# Predictions of a model fitted to DFT (not calculations)

ML-r²SCAN+U+rVV10 gives CsBi2WF8 (#36) a mass density of 6.72 g/cm^3.

ML-r2SCAN gives Ga5Te7 (#12) an atomization energy per atom of 2.85 eV/atom.

ML-r2SCAN gives SiIrO4 (#65) an average speed of sound of 4.55 km/s.

ML-r2SCAN gives KSrTi6Hg2Bi6 (#12) a density of states at the Fermi level of 0.336 per eV per atom.

ML-r²SCAN+rVV10 predicts that BePa8S16 (#164) has a wavelength of the reflectance dip of 654 nm.

ML-r²SCAN+rVV10 and r²SCAN gives KNdSnS4 (P21) a hole polaron binding energy of 82 meV.

ML-r2SCAN predicts that CuZrHfO5 (#19) has an estimated slope of the minimum direct gap vs. ln(V/V_0) of 0.28 eV.

ML-r2SCAN predicts that Ru3NiCu2 (P4mm) has an estimated energy gap including spin-orbit interaction of 0.00 eV.

ML-r²SCAN+rVV10 shifted to the HSE06 gap gives KTlI6 (#146) an E_onset (direct absorption, α = 1/μm) of 1.64 eV.

ML-r2SCAN gives SiB3Os6W5 (#187) a specific heat at constant volume at 298 K of 0.153 kJ/(kg K).

ML-r²SCAN+U predicts that CaBCoO4 (#107) has an electron effective mass in the ab plane of 1.50 mₑ.

ML-r2SCAN predicts that Ba6NiPd (#163) has a magnon bandwidth of 112 meV.